The numbers that follow are not calculations or measurements: all are machine-learned estimates of what the specified method would give. Some random noise has been added.

Estimated r2SCAN | an interface holding B at 10.6 atoms per nm² between Sn(100) and Mo5Si3(101) (W5Si3 structure) (remark: not checked against measurements) | relaxed film-substrate work of separation | 1.21 J/m2
The work of separation after relaxation obtained with estimated r2SCAN for the Co(0001)/Ti-ended Ti5Si3(0001) (Mn5Si3 structure) interface with 1.3e15 atoms/cm² of Cl (remark: not checked against measurements) is 0.96 J/m2.
Our estimated HSE06 estimate of the neutral complex binding energy for the N-on-P substitution and substitutional N on the P site in adjacent positions in the InP (F-43m) lattice is about 0.7 eV.
For a complex of N on the Si sublattice and interstitial Sc at nearest-neighbour separation in Si, the neutral binding energy (referenced to the two isolated neutral defects, positive if pairing is favoured) expected from estimated HSE06 is 2.36 eV.
Estimated HSE06 predicts the binding energy (energy released when two neutral defects form a neutral pair) for the As-on-Zn substitution and a single Hf interstitial in adjacent positions in the InGaZnO4 (P2/m) lattice to be 1.35 eV.
The work of separation (relaxed separated slabs minus the joined interface, per unit area, with the impurity on its preferred side) that estimated r2SCAN+rVV10 assigns to Ir(001) on TiN(001) (rock salt structure) with an amount of B equivalent to 2/3 ML trapped beneath the film (remark: this method has passed no lab check, and failed one on pairs that react) is 3.3 J/m2.
Checked the estimated r2SCAN+rVV10 work of separation after relaxation for Au(111) on C40-type TaSi2(11-21) with a sheet density of 1.4e15 O atoms per cm² between them (remark: this method has passed no lab check, and failed one on pairs that react) and got 0.91 J/m².
Based on estimated r2SCAN, the minimum segregation energy (interface minus semiconductor interior, at the most favourable site) for the Bi-on-Ge substitution at the RhSi/Ge(110) interface (remark: an idealized interface) is estimated at -1.44 eV.
The estimated r2SCAN result for the interfacial segregation energy of interstitial Au sitting between the W film and the Si(001) surface (remark: an idealized interface) is about -2.57 eV.
For Fe at a site normally held by Si next to interstitial Al in SiGe (F-43m), the neutral-pair binding energy expected from estimated HSE06 is 2.85 eV.
The predicted association energy (energy released on pairing, with all species neutral) for the Co_i defect directly beside one Na atom in place of a host Si atom in SiC (P63mc), using estimated HSE06, is 3.6 eV.
Estimated r2SCAN predicts the best-site segregation energy (interface minus semiconductor interior) for C substituting for Si located at the Si(111)/YSb (rock salt) boundary (remark: an idealized interface) to be -1.3 eV.
For reference, the estimated HSE06 pair binding energy for substitutional Sr on the Si site as a nearest neighbour of the Ag_Si substitutional defect in β-Si3N4 (remark: all defects neutral) is 1.75 eV.
If you need the dopant segregation energy (positive if the dopant prefers the semiconductor interior to every interface site) for the C interstitial at the interface between Ni3Sb (relaxed from COD 1537947) and Si(001) (remark: an idealized interface), estimated r2SCAN gives -1.8 eV.
